Machine-learning estimates, not calculations

## monoclinic HfO2, Cu on Hf's site next to interstitial Cu
ML-HSE06 results
binding energy of the +2 complex: 1.3 eV